Estimates, from a fitted model

ML-estimated room-temperature thermal conductivity [W/(m K)]:
Tl4Si2IrS8 | 0.56
Ru2O3 | 26.0
Sc0.37Al0.63N | 11.9
Na5Mg3Ge4As9 | 1.77
KSmSe2 | 2.55
Sr3GdAlSb3As | 1.02
BVFe2 | 35.4
Ba4Al2Fe4S11 | 1.20
Sm2CdSi2 (space group P4/mbm) | 14.0
SrAg2SnSe4 | 0.494
SrH4SO6 | 1.04
Na12HfS3O17 | 1.53
Zn0.3Hg0.7Te | 1.03
InGeSe3 | 1.47
Zr6AsSe2 | 6.2
P3Au | 5.8